A fitted model's guesses for real and hypothetical materials (not calculations)

trigonal FeAg2ScO4 (space group P-3m1) by ML-r²SCAN+U shifted to the HSE06 gap → n_o(589 nm) 2.59
CeYO2I2 (space group P4mm) by ML-r²SCAN+rVV10 shifted to the HSE06 gap → n_o(589 nm) 2.02
tetragonal Cu6As2W3Se15 (space group I-42m) by ML-r²SCAN+rVV10 shifted to the HSE06 gap → n_o(589 nm) 3.85
tetragonal FeHg2O3F (space group P4/nmm) by ML-r²SCAN+U shifted to the HSE06 gap → n_o(589 nm) 2.40
NaSnSb (space group R3m) by ML-r²SCAN+rVV10 shifted to the HSE06 gap → n_o(589 nm) 5.02
rhombohedral Cs7SbS6O24 (space group R-3) by ML-r²SCAN shifted to the HSE06 gap → n_o(589 nm) 1.58
rhombohedral Ni2Ti4RaBaO12 (space group R3) by ML-r²SCAN+U shifted to the HSE06 gap → n_o(589 nm) 2.28
tetragonal Rb6SeI4 (space group P4/mnc) by ML-r²SCAN+rVV10 shifted to the HSE06 gap → n_o(589 nm) 1.78
tetragonal Ga2TeS2 (space group I4_1md) by ML-r²SCAN+rVV10 shifted to the HSE06 gap → n_o(589 nm) 2.66
tetragonal Ga2PoTe2 (space group I4_1md) by ML-r²SCAN+rVV10 shifted to the HSE06 gap → n_o(589 nm) 3.60
tetragonal UCa2NaF8 (space group I4/mmm) by ML-r²SCAN+U shifted to the HSE06 gap → n_o(589 nm) 1.53
trigonal Cu12K3RbSe8 (space group P-3m1) by ML-r²SCAN shifted to the HSE06 gap → n_o(589 nm) 2.79
rhombohedral Bi3SbS6 (space group R3) by ML-r²SCAN+rVV10 shifted to the HSE06 gap → n_o(589 nm) 4.53
rhombohedral IrYH6 (space group R-3m) by ML-r²SCAN shifted to the HSE06 gap + spin-orbit coupling → n_o(589 nm) 2.67
hexagonal Mg7Ge2O14H6 (space group P6_3) by ML-r²SCAN shifted to the HSE06 gap → n_o(589 nm) 1.66
trigonal Si3N4 (space group P31c) by ML-r²SCAN shifted to the HSE06 gap → n_o(589 nm) 1.98
tetragonal YSF (space group P4/nmm) by ML-r²SCAN shifted to the HSE06 gap → n_o(589 nm) 2.49
tetragonal Be2CdCaF8 (space group I-4) by ML-r²SCAN shifted to the HSE06 gap → n_o(589 nm) 1.46
tetragonal IrTc7K16Br40Cl8 (space group I4mm) by ML-r²SCAN+rVV10 shifted to the HSE06 gap → n_o(589 nm) 2.13
tetragonal Nb3Cu2KO10 (space group P4/mmm) by ML-r²SCAN shifted to the HSE06 gap → n_o(589 nm) 2.34
K4ZnP2 (space group R-3m) by ML-r²SCAN+rVV10 shifted to the HSE06 gap → n_o(589 nm) 2.22
rhombohedral VGd2CaO6 (space group R-3) by ML-r²SCAN+U shifted to the HSE06 gap → n_o(589 nm) 2.16
tetragonal K6SBr3Cl (space group I4mm) by ML-r²SCAN+rVV10 shifted to the HSE06 gap → n_o(589 nm) 1.66
KAl(CO3)2 (space group R-3) by ML-r²SCAN shifted to the HSE06 gap → n_o(589 nm) 1.65
trigonal CaCd2Te3 (space group P-3m1) by ML-r²SCAN+rVV10 shifted to the HSE06 gap → n_o(589 nm) 3.50
Bi2Cu2ZrO4Te2 (space group I4/mmm) by ML-r²SCAN shifted to the HSE06 gap + spin-orbit coupling → n_o(589 nm) 4.00
trirutile-type Al2TeO6 by ML-r²SCAN+U shifted to the HSE06 gap → n_o(589 nm) 1.84
tetragonal FeTh2Nd2SrS10 (space group I4/mcm) by ML-r²SCAN shifted to the HSE06 gap → n_o(589 nm) 2.97
RbNaLaTaO5 (space group P4/nmm) by ML-r²SCAN shifted to the HSE06 gap → n_o(589 nm) 1.86
tetragonal KTlH2F4 (space group I422) by ML-r²SCAN shifted to the HSE06 gap → n_o(589 nm) 1.59
rhombohedral ZnCeAsN (space group R-3m) by ML-r²SCAN shifted to the HSE06 gap → n_o(589 nm) 4.24
tetragonal GaAg2AsSe4 (space group I-4) by ML-r²SCAN+rVV10 shifted to the HSE06 gap → n_o(589 nm) 4.00